Estimates from a network trained on simulations for real and hypothetical materials (not simulated directly).

[ML-r²SCAN+rVV10] monoclinic C4H6Se7Zr (P2_1, monoclinic): C11 = 31 GPa